Learned estimates of DFT results for real and hypothetical materials (not first-principles results)

Ba2Ca2P2Se in I4/mmm
functional: ML-r2SCAN+rVV10
hole effective mass mh*: 0.7 m_e

Y2ZrTe4 in C2/m
functional: ML-r2SCAN+rVV10
formation energy per atom: -1.5 eV per atom

Ag2Al2GeO6 in C2/m
functional: ML-r2SCAN meta-GGA
predicted band-gap energy: 2.1 eV

TiTe2 in R3m, Te vacancy (V_Te) diffusion, path: the easiest
functional: ML-r2SCAN+rVV10 on a learned potential's paths
migration barrier: 1.0 eV

GaSiS3 in P-31m, at 300 K
functional: ML-r2SCAN+rVV10
lattice thermal conductivity κ_pure of isotopically pure material: 4 W m⁻¹ K⁻¹

C11H15Cl6NO3 in P2_1
functional: ML-r2SCAN+rVV10
hole effective mass mh*: 13 m_e

glassy As15Ga19Se44Te22
functional: ML-r2SCAN+rVV10
remark: a learned potential made the glass
formation energy E_f: -0.2 eV per atom

hexagonal Ru (10-10)/cubic GaAs (111)B
functional: ML-r2SCAN+rVV10 with HSE06 band edges
remark: this method failed a lab check
Schottky barrier to the conduction band: 0.8 eV

HfN (100) contact to ML WSi2N4
functional: ML-r2SCAN+rVV10 with HSE06 band edges
remark: this method failed a lab check
Schottky barrier to the conduction band: 0.0 eV

GdIn3S6 in P2_1/m, (100) face
functional: ML-r2SCAN meta-GGA
VBM depth below vacuum: 6.3 eV

K4V2O7 in P2_12_12_1, (110) face
functional: ML-RPBE
E_ads of CO (RPBE): -0.2 eV

tetragonal ZnCN2 (100) deposited on hexagonal MoSe2 (0001)
functional: ML-r2SCAN+rVV10 with HSE06 band edges
hole barrier from ZnCN2 into MoSe2: -1.1 eV

amorphous Ge16Se23S54Te7
functional: ML-r2SCAN+rVV10
remark: a learned potential made the glass
density: 3.2 g cm⁻³

chalcopyrite CuInTe2 (001) deposited on rhombohedral RbPrSe2 (10-14)
functional: ML-r2SCAN+rVV10 with HSE06 band edges
remark: 4f levels left out
hole barrier from CuInTe2 into RbPrSe2: 0.5 eV

tetragonal PbVO3
functional: ML-r2SCAN+U
CBM effective mass: 5 m_e

Sn(BrO4)F in Pnma
functional: ML-r2SCAN meta-GGA
ε∞: 3.1

Ti4Nb2Ir3S3 in I4_1md
functional: ML-HSE06 hybrid DFT
predicted band-gap energy: 0.0 eV

In0.4375Al0.5625As0.75Sb0.25/InxAl1−xP (x = 0.75) heterojunction (substrate: In0.625Al0.375As(001))
functional: ML-HSE06 + spin-orbit coupling
remark: this method failed a lab check
hole barrier from In0.4375Al0.5625As0.75Sb0.25 into In0.75Al0.25P: 0.5 eV

Pm-3m LaCd(100) on Pm-3m Ca3PN(100)
functional: ML-r2SCAN+rVV10 with HSE06 band edges
remark: this method failed a lab check
Schottky barrier to the conduction band: 0.8 eV

BaZrO3/Ba0.5Pb0.5Zr0.5Sn0.5O3 heterojunction (substrate: Sr0.5Pb0.5Zr0.25Hf0.75O3(001))
functional: an ML model of a dielectric-dependent hybrid + spin-orbit coupling
remark: this method failed a lab check
hole barrier from BaZrO3 into Ba0.5Pb0.5Zr0.5Sn0.5O3: -0.6 eV

BiRuSe in P2_1/c, Cl_Se
functional: ML-HSE06 hybrid DFT
remark: further charges may be stable
E(+1/0) - E_VBM: 0.8 eV

CoZn2 in P6222, (11-21) surface
functional: ML-r2SCAN meta-GGA
E_surf: 1.4 J/m²

amorphous Fe62Si17B16Sn5
functional: ML-r2SCAN meta-GGA
remark: a learned potential made the glass
density: 6.8 g cm⁻³

hexagonal LaBr3 (10-10)/hexagonal LaBr3 (10-11) interface
functional: ML-r2SCAN+rVV10
remark: this method failed a lab check
W_sep: 0.3 J/m²